Surrogate-model predictions

Within estimated HSE06, Hf on Al's site next to Y on Al's site in alpha-Al2O3 [R-3c] is found to have a binding energy (positive if they attract) (Hf_Al(0) + Y_Al(0) → Hf_Al–Y_Al(0)) of 0.5 eV. Al on Si's site next to Y on Si's site in α-quartz SiO2 [P3221] was studied in estimated HSE06, where its binding energy (positive if they attract) (Al_Si(0) + Y_Si(0) → Al_Si–Y_Si(0)) equals 1.17 eV. Within estimated HSE06, Bi on Si's site next to Pd on Si's site in diamond cubic Si [Fd-3m] is found to have a binding energy (positive if they attract) (Bi_Si(0) + Pd_Si(-1) → Bi_Si–Pd_Si(-1)) of 0.79 eV. Within ML-estimated HSE06, C on O's site next to K on Ge's site in α-quartz GeO2 [P3121] is found to have a binding energy (positive if they attract) (Fermi level at the host's own trapped hole's level) of 3.39 eV.